manganese orthotitanate (Mn$_2$TiO$_4$) (space group Fd$\bar{3}$m); ML-r2SCAN+U and HSE06; refr. index: 2.08
Sr2MgCu4Sn6Pt18Au3 (space group P4/nmm); ML-r2SCAN; reflectance at a wavelength of 650 nm: 60.4 %